Estimated by a model fitted to DFT

{"formula": "NaTmS2 (0001) grown on SrIn2O4 (100)", "xc": "estimated r2SCAN+rVV10", "work of separation [J/m^2]": 1.03}
{"formula": "Zn (0001) bonded to SiC (10−10) (4H structure)", "xc": "estimated r2SCAN+rVV10", "remark": "this method failed its lab check", "work of separation [J/m^2]": 2.01}
{"formula": "SrS (100) grown on BaMgF4 (010)", "xc": "estimated r2SCAN+rVV10", "work of separation [J/m^2]": 0.73}
{"formula": "P4/mmm TiAl(110) on P213 CoSi(100)", "xc": "estimated r2SCAN+rVV10", "work of separation [J/m^2]": 3.41}
{"formula": "Mo5Si3 (101) grown on La10Si8O3 (10-10)", "xc": "estimated r2SCAN+rVV10", "work of separation [J/m^2]": 2.98}
{"formula": "P-421m BaS3(100) on P63mc InN(0001)B", "xc": "estimated r2SCAN+rVV10", "work of separation [J/m^2]": 1.39}
{"formula": "W2B (101) grown on SrO (100)", "xc": "estimated r2SCAN+rVV10", "remark": "this method failed a lab check: work of separation", "work of separation [J/m^2]": 1.61}
{"formula": "Pnnm Zr2Se(110) on Pnma GeS(001)", "xc": "estimated r2SCAN+rVV10", "remark": "this method failed a lab check: work of separation", "work of separation [J/m^2]": 2.62}
{"formula": "Cu (111) grown on Ti3AlC (111)", "xc": "estimated r2SCAN+rVV10", "work of separation [J/m^2]": 3.73}
{"formula": "P21/m Nb2Se3(10-1) on Ia-3 Mg3P2(110)", "xc": "estimated r2SCAN+rVV10", "remark": "this method failed a lab check: work of separation", "work of separation [J/m^2]": 0.51}
{"formula": "TaN (10-11) (P-62m) grown on Mo2C (101)", "xc": "estimated r2SCAN+rVV10", "work of separation [J/m^2]": 3.67}
{"formula": "TiTc (100) grown on Cu3Ge (001)", "xc": "estimated r2SCAN+rVV10", "work of separation [J/m^2]": 3.48}
{"formula": "P63/mmc Dy(10-11) on Fm-3m YH2(111)", "xc": "estimated r2SCAN+rVV10", "work of separation [J/m^2]": 1.78}
{"formula": "R-3m RbDyO2(10-14) on F-43m ZnS(110)", "xc": "estimated r2SCAN+rVV10", "work of separation [J/m^2]": 0.69}
{"formula": "Mo5Si3 (110) grown on hexagonal MoS2 (0001)", "xc": "estimated r2SCAN+rVV10", "remark": "this method failed a lab check: work of separation", "work of separation [J/m^2]": 1.03}
{"formula": "PdHg (101) grown on Hf2Te (001)", "xc": "estimated r2SCAN+rVV10", "work of separation [J/m^2]": 1.48}
{"formula": "hexagonal GaN (10-10) grown on CdP2 (010)", "xc": "estimated r2SCAN+rVV10", "work of separation [J/m^2]": 0.93}
{"formula": "Ag3Sn (001) grown on LaGa2 (0001)", "xc": "estimated r2SCAN+rVV10", "work of separation [J/m^2]": 2.13}
{"formula": "InGaAs2 (100) [zincblende (110)] grown on GaAs (110)", "xc": "estimated r2SCAN+rVV10", "work of separation [J/m^2]": 1.64}
{"formula": "ScSi (111) grown on BaPdS2 (010)", "xc": "estimated r2SCAN+rVV10", "remark": "this method failed a lab check: work of separation", "work of separation [J/m^2]": 0.99}
{"formula": "ZrS2 (0001) grown on CaUO4 (01-12)", "xc": "estimated r2SCAN+rVV10", "work of separation [J/m^2]": 0.35}
{"formula": "Ti2GaC (0001) grown on Ir2Si (001)", "xc": "estimated r2SCAN+rVV10", "work of separation [J/m^2]": 5.37}
{"formula": "Fm-3m InTe(111) on Pmc21 ScAlN2(100) [wurtzite (11-20)]", "xc": "estimated r2SCAN+rVV10", "remark": "this method failed a lab check: work of separation", "work of separation [J/m^2]": 0.9}
{"formula": "SiO2 (101) (P41212) grown on SrMg2Bi2 (0001)", "xc": "estimated r2SCAN+rVV10", "work of separation [J/m^2]": 1.97}